Machine-learning estimates, not calculations

- alpha-Al2O3, vanadium interstitial neighboring a Li interstitial: ML-DFT-HSE06 (remark: shallow levels aren't counted) transition level above valence band (+4/+3) 1.96 eV
- sinoite (Si2N2O), Ni interstitial neighboring a Ga-for-Si substitution: estimated DFT-HSE06 (remark: shallow levels aren't counted) transition level above valence band (0/-1) 3.4 eV
- periclase (MgO), K interstitial neighboring a Nb-for-Mg substitution: ML-DFT-HSE06 (remark: shallow levels aren't counted) transition level above valence band (+2/+1) 4.91 eV
- sphalerite-type CdTe, Mn interstitial neighboring a Mo-for-Cd substitution: ML-predicted DFT-HSE06 (remark: shallow levels aren't counted) transition level above valence band (+2/+1) 0.37 eV
- monoclinic HfO2, Br-for-O substitution neighboring a Ba-for-Hf substitution: estimated DFT-HSE06 (remark: shallow levels aren't counted) transition level above valence band (+3/+1) 0.89 eV
- HfZrO4 [Pc], Ti-for-Hf substitution neighboring a Sr-for-Hf substitution, chemically ordered alloy: surrogate DFT-HSE06 (remark: shallow levels aren't counted) transition level above valence band (-3/-4) 5.45 eV
- 2H-MoS2 [P63/mmc], Ni interstitial neighboring a Cl-for-S substitution: ML-DFT-HSE06 (remark: shallow levels aren't counted) transition level above valence band (0/-1) 1.43 eV
- hexagonal BN, H interstitial neighboring a Cl-for-N substitution: estimated DFT-HSE06 (remark: shallow levels aren't counted) transition level above valence band (+1/-1) 5.21 eV
- diamond-cubic Ge [Fd-3m], Fe interstitial neighboring a Sn substitutional: surrogate DFT-HSE06 (remark: shallow levels aren't counted) transition level above valence band (+1/0) 0.51 eV
- 4H-SiC, Na interstitial neighboring a Cl interstitial: surrogate DFT-HSE06 (remark: shallow levels aren't counted) transition level above valence band (+2/0) 1.95 eV
- diamond cubic Si, Cr interstitial neighboring an Ag substitutional: ML-estimated DFT-HSE06 (remark: shallow levels aren't counted) transition level above valence band (+1/0) 0.41 eV
- tetragonal rutile SnO2, Mg-for-Sn substitution neighboring a Hf-for-Sn substitution: ML-DFT-HSE06 (remark: shallow levels aren't counted) transition level above valence band (-1/-2) 1.41 eV
- cubic Sc2O3 [Ia-3], Hf on Sc's site next to Te on O's site: ML-estimated DFT-HSE06 (remark: shallow levels aren't counted) transition level above valence band (+5/+3) 0.7 eV
- beta-Si3N4, missing N atom neighboring a missing N atom: surrogate DFT-HSE06 (remark: shallow levels aren't counted) transition level above valence band (-2/-3) 5.35 eV
- wurtzite ZnO [P63mc], Sn-for-Zn substitution neighboring a C-for-Zn substitution: ML-estimated DFT-HSE06 (remark: shallow levels aren't counted) transition level above valence band (+1/0) 2.32 eV
- zinc-blende ZnSe [F-43m], H interstitial neighboring a Be interstitial: ML-DFT-HSE06 (remark: shallow levels aren't counted) transition level above valence band (+3/+1) 0.46 eV